These calculated values have been blurred a little, so none is exact.

In this work, the ΔEv (ThSe2 relative to SrCuAs) for the orthorhombic ThSe2(001)/hexagonal SrCuAs(11-20) heterojunction at the approximate r2SCAN+rVV10 with HSE06 band edges level is -0.70 eV.
What does approximate r2SCAN+rVV10 with HSE06 band edges give for the ΔEv (Sr2Si relative to Bi2TeO6) of Pnma Sr2Si(001) on Cmce Bi2TeO6(010)? 1.4 eV.
In approximate r2SCAN+rVV10 with HSE06 band edges, the ΔEv (ZnTe relative to Ba3P4) associated with F-43m ZnTe(100) on Fdd2 Ba3P4(110) is -0.34 eV.
Property: ΔEv (Ca3SnO relative to InGaP2); system: the cubic Ca3SnO(110)/tetragonal InGaP2(100) [zincblende (110)] heterojunction; approximate r2SCAN+rVV10 with HSE06 band edges value: about 0.9 eV.
With exchange and correlation described by approximate r2SCAN+rVV10 with HSE06 band edges, the ΔEv (Lu2O3 relative to Ag2BaSnSe4) for the cubic Lu2O3(100)/orthorhombic Ag2BaSnSe4(001) heterojunction is -3.4 eV.
Applied to the orthorhombic Tl2BeF4(011)/orthorhombic CuSbS2(001) heterojunction, approximate r2SCAN+rVV10 with HSE06 band edges gives the ΔEv (Tl2BeF4 relative to CuSbS2) as -1.81 eV.
With the approximate r2SCAN+rVV10 with HSE06 band edges functional, the ΔEv (Si3Ge relative to Sb2Te3) for the tetragonal Si3Ge(112) [diamond structure (110)]/rhombohedral Sb2Te3(0001) heterojunction works out to 0.1 eV.
